Tl2Sb2O(PO4)2 [P-1]
functional: ML-r²SCAN
remark: without LO-TO splitting
highest zone-center phonon: 1107 cm-1

CdIn2SeS3 [P1]
functional: ML-r²SCAN
remark: without LO-TO splitting
highest zone-center phonon: 312 cm-1